Rough figures, taken from calculations and perturbed at random

Q: What does approximate HSE06 give for N on O's site next to Sc on Hf's site in monoclinic HfO2 (remark: N_O–Sc_Hf(+4) has rearranged away from the named sites; the host may rearrange around N_O(+6); N_O(+6) may not be converged; the host may rearrange around Sc_Hf(+1))?
A: The binding energy when E_F lies at the host's own trapped hole's level is 1.15 eV.